Learned estimates of DFT results for possibly hypothetical materials.

- RhAs2 (P2_1/c), carbon-for-arsenic substitution: ML-r2SCAN with HSE06 band edges (remark: further charges may be stable) charge-state transition level (-/0) referenced to the VBM 0.0 eV
- CsSbO(OH)4 (P-1): ML-r2SCAN E_f -1.4 eV atom⁻¹
- ZrRu2 on AlN(10-10): ML-r2SCAN with HSE06 band edges (remark: this method failed a lab check) n-type Schottky barrier height 2.7 eV
- Sc4Al3Si4Ni9 (P4/mmm): ML-r2SCAN G-modulus 79 GPa
- Rb2HfCl4Br2 (I4/mmm): ML-HSE06 estimated E_gap 4.8 eV
- SnNi4Au4 (R-3m), (01-12) slab: ML-r2SCAN workfunction 4.9 eV
- CeP6N12H4 (Fmm2), (010) slab: ML-RPBE RPBE-calculated oxygen adsorption energy ΔE_O* 0.2 eV
- HoMn2Al8Zn2 (P4): ML-r2SCAN resistivity ρ at 300 K 44 μΩ-cm
- F-43m YNiSb(100) on R-3m Sb(01-15), fit 2: ML-r2SCAN+rVV10 (remark: this method failed a lab check) ideal work of separation 1.5 J/m²
- HfNb3P2 (I4mm), neutral vacant hafnium site, under hafnium-rich conditions: ML-r2SCAN defect formation energy 2.9 eV
- CaInMo2O8 (I-4): ML-HSE06, on the structure from r2SCAN+U+rVV10 high-frequency relative permittivity 4.7
- Mo4Te3 (Pmm2): ML-PBEsol with spin–orbit coupling resistivity ρ at 300 K 116 μΩ-cm